Approximate values from a learned model for real and hypothetical materials (not simulated directly)

When Li₁₅Te₈(11-20) surface (No. 156) is calculated with ML-DFT-r2SCAN, the *H₂O adsorption energy ΔE from r2SCAN is -1.15 eV.

When InTm₂Si₂ (No. 71) is calculated with ML-DFT-r2SCAN, the incompressibility is 86 GPa.

We ran ML-r2SCAN+rVV10 on amorphous Hf41B37Si22 oxynitride with 29% N (remark: a learned potential made the glass) and found that its Young's modulus E is 113 GPa.

When Zn₄AsPd₂₀Rh₁₀ (No. 11) is calculated with ML-DFT-r2SCAN, the room-temperature resistivity is 43.0 μΩ-cm.

When ScB12 (Fm-3m) is calculated with ML-DFT-r2SCAN, the rigidity modulus is 201 GPa.

We ran ML-DFT-r2SCAN on Y₃TeO₉La(10-10) surface (No. 173) (from the bulk band edges) and found that its ionization potential is 6.41 eV.

We ran ML-r2SCAN+rVV10 on AgKCsSBr (No. 36) and found that its predicted VBM–CBM gap is 1.22 eV.

When a-SiO₂-Nb₂O₅ (molar ratio 96.9:3.1) is calculated with ML-r2SCAN+rVV10 (remark: a learned potential made the glass), the mass density (ρ) is 2.33 g/cc.